* In0.8125Ga0.1875As0.6875P0.3125/In0.125Al0.875As0.125P0.875 on GaAs(001): ML-HSE06 + SOC (remark: this method failed a lab check) ΔEc (In0.125Al0.875As0.125P0.875 relative to In0.8125Ga0.1875As0.6875P0.3125) 0.30 eV